# Surrogate-model predictions for possibly hypothetical materials (not first-principles results)

We ran ML-DFT-r2SCAN on tetragonal Zr₃CoCu₂ (P4/mmm) and found that its reflectance (633 nm) is 51.9 %. When hexagonal Al₂Ga₆Cu₇Se₁₈ (P6₃/mmc) is calculated with ML-r2SCAN+rVV10, the reflectance (633 nm) is 20.5 %. When MnAlNiPt (Pmm2) is calculated with ML-DFT-r2SCAN, the reflectance (633 nm) is 51.5 %. When orthorhombic Rh₂Cu₂Ge₃ (Cmcm) is calculated with ML-DFT-r2SCAN, the reflectance (633 nm) is 53.2 %. We ran ML-DFT-r2SCAN on tetragonal Sc₃Ni₉Ir₃Rh₅ (I4/mmm) and found that its reflectance (633 nm) is 64.7 %. We ran ML-DFT-r2SCAN on Y2ZnAl (Fm-3m) and found that its reflectance (633 nm) is 57.1 %. We ran ML-DFT-r2SCAN on Na3Ag2As3Pd4Au (C2) and found that its reflectance (633 nm) is 46.7 %. We ran ML-DFT-r2SCAN on tetragonal ScCrNbB₂ (I4̄m2) and found that its reflectance (633 nm) is 52.8 %. When tetragonal Nb₄AlFe₅ (P4/mmm) is calculated with ML-DFT-r2SCAN, the reflectance (633 nm) is 56.9 %. When cubic Ge₃ScO (Pm3̄m) is calculated with ML-DFT-r2SCAN, the reflectance (633 nm) is 61.7 %. When NbGaZn (P-62m) is calculated with ML-DFT-r2SCAN, the reflectance (633 nm) is 52.1 %. When tetragonal TiCr₂B₂ (I4/mmm) is calculated with ML-DFT-r2SCAN, the reflectance (633 nm) is 59.2 %. When Rh2CoSb (I4/mmm) is calculated with ML-DFT-r2SCAN, the reflectance (633 nm) is 54.2 %. When La6AsSb2Te3 (C2/m) is calculated with ML-r2SCAN+rVV10, the reflectance (633 nm) is 25.5 %. When orthorhombic YPd₆Al (Amm2) is calculated with ML-DFT-r2SCAN, the reflectance (633 nm) is 58.1 %. When Y6In3GaAu9 (C2/c) is calculated with ML-DFT-r2SCAN, the reflectance (633 nm) is 57.3 %. We ran ML-DFT-r2SCAN on tetragonal Mg₁₃ScCu₆ (I4̄m2) and found that its reflectance (633 nm) is 77.6 %. When YIn6Al (Amm2) is calculated with ML-DFT-r2SCAN, the reflectance (633 nm) is 79.8 %. When rhombohedral NaCaIn₆Ni₆ (R3m) is calculated with ML-DFT-r2SCAN, the reflectance (633 nm) is 54.8 %. When Zr2Co2Sb (C2/c) is calculated with ML-DFT-r2SCAN, the reflectance (633 nm) is 53.7 %. We ran ML-DFT-r2SCAN on orthorhombic BaPt₅As₂ (Immm) and found that its reflectance (633 nm) is 49.0 %. When ThFeCH (P42/mmc) is calculated with ML-DFT-r2SCAN, the reflectance (633 nm) is 49.4 %. When Cu6CoAl5 (Cmmm) is calculated with ML-DFT-r2SCAN, the reflectance (633 nm) is 62.9 %. We ran ML-DFT-r2SCAN on rhombohedral Ca₄Ag₂BeIn (R3̄m) and found that its reflectance (633 nm) is 62.7 %. We ran ML-DFT-r2SCAN on Sr2CaGa2Ag2 (Immm) and found that its reflectance (633 nm) is 62.4 %. When orthorhombic In₂C₄Sn (Cmmm) is calculated with ML-DFT-r2SCAN, the reflectance (633 nm) is 48.9 %. When tetragonal Al₂NiSr₃Bi₄ (P4̄m2) is calculated with ML-DFT-r2SCAN, the reflectance (633 nm) is 41.0 %. When cubic HfRh₂Sn (Fm3̄m) is calculated with ML-DFT-r2SCAN, the reflectance (633 nm) is 39.4 %. We ran ML-DFT-r2SCAN on hexagonal Ti₄AlC₂Sb (P6̄m2) and found that its reflectance (633 nm) is 52.3 %. When Mg5Pd4Ga (P4/mmm) is calculated with ML-DFT-r2SCAN, the reflectance (633 nm) is 76.2 %. We ran ML-r2SCAN+rVV10 on BaTaCl (P21/m) and found that its reflectance (633 nm) is 36.9 %. We ran ML-DFT-r2SCAN on Cu5AgZn6 (P2/m) and found that its reflectance (633 nm) is 86.5 %.